# Estimates from a network trained on simulations

NaO2Y (P21/c); ML-r2SCAN; gravimetric heat capacity at constant volume (298 K): 0.58 kJ/(kg K)